Estimates, from a fitted model

# ML-estimated Debye temperature [kelvin]; ML-estimated tensile modulus [GPa]
Eu₂Co₃Ge₅ [Ibam, orthorhombic]: 299 129
Tl₅S₃: 103 20.3
AlNiGaP: 401 131
Ho₂S₂Te: 222 71
Sr2CuTe0.15W0.85O6: 365 150
TiNiTa: 323 196
In₂TaS₄: 193 41.0
CeCoSb: 252 105
Al₄LaPdSn₂: 309 99
Bi₁.₇₈Cd₀.₂₂Pd [I4/mmm, tetragonal]: 156 56
Cs₇Tb₂Cl₁₃: 147 19.3
YPdZn: 244 82
HfNbV: 208 91
Y₂Te₂O₉: 470 177
La₇S₃: 212 69
CeMn₂Si: 321 118
YbBiRu: 186 95
TbTlEr: 176 73
TaRu₃: 390 358
YPt2Nb2: 223 122
RbErMn₂S₆ [P1̄, triclinic]: 235 43.8
S₀.₀₁O₀.₉₉: 195 11.4
YNi₉O₄: 391 164
CuZn₂Sb₂ [P3̄m1, trigonal]: 247 74